Surrogate-model predictions for materials that may not exist

formula & symmetry & functional & result \\
\hline
InGa₂AlO₆ & Pmma & ML-r2SCAN meta-GGA & hole mass 3.4 m_e \\
Fr6SnCl8 & R-3 & ML-r²SCAN+rVV10 & hole mass 18.7 m_e \\
Y₂W₂O₉ & Pbcn & ML-r2SCAN meta-GGA & hole mass 3.9 m_e \\
YbGeF7 & P21 & ML-r2SCAN meta-GGA & hole mass 29.6 m_e \\
KNiH₉C₂O₁₀ & P1̄ & ML-r2SCAN meta-GGA & hole mass 11.4 m_e \\
Rb₃Na₆Sn₆I₁₄Br₇ & P2₁/m & ML-r²SCAN+rVV10 & hole mass 0.83 m_e \\
Co2As2O7 & P21/c & ML-r²SCAN+U, averaged at 300 K & mean hole mass 16.2 mₑ \\
GdPaZr₄O₁₂ & C2/m & ML-r2SCAN meta-GGA & hole mass 2.32 m_e \\
Cs₂LiAlBr₆ & Fm3̄m & ML-r²SCAN+rVV10 & hole mass 1.61 m_e \\
K₂ZnCl₄ & P2₁/m & ML-r²SCAN+rVV10 & hole mass 1.98 m_e \\
K₂CuVSe₂S₂ & C2 & ML-HSE06 + spin-orbit coupling & hole mass 1.41 m_e \\
C₁₀H₁₄O₃Se & P1̄ & ML-r²SCAN+rVV10 & hole mass 7.6 m_e \\
Si3H7NaP8O4 & P-1 & ML-r²SCAN+rVV10 & hole mass 2.55 m_e \\
NaUO2(SbO4) & P-1 & ML-r2SCAN meta-GGA & hole mass 4.8 m_e \\
V₄O₃F₉ & P2 & ML-r2SCAN meta-GGA & hole mass 11.8 m_e \\
CsH₂AsO₄ & P4̄m2 & ML-r2SCAN meta-GGA & hole mass 11.3 m_e \\
ZrMo₂O₈ & Pmn2₁ & ML-r²SCAN+rVV10 & hole mass 4.5 m_e \\
Cs₂Th₃Pa₂I₁₈Cl₆ & P2₁ & ML-r²SCAN+rVV10 & hole mass 14.4 m_e \\
CuZn₂SeO₆ & C2/c & ML-r2SCAN meta-GGA & hole mass 6.3 m_e \\
Pr₂OTe₂ & R3 & ML-r²SCAN+rVV10 & hole mass 0.71 m_e \\
C18H18N4O6 & P1 & ML-r²SCAN+rVV10 & hole mass 8.8 m_e \\
NaMgSeCl & P1 & ML-r²SCAN+rVV10 & hole mass 2.15 m_e \\
K2CaU3O11 & R-3c & ML-r²SCAN+U & hole mass 3.05 m_e \\
Bi₂Te₃ & P1̄ & ML-r2SCAN meta-GGA & hole mass 0.51 m_e \\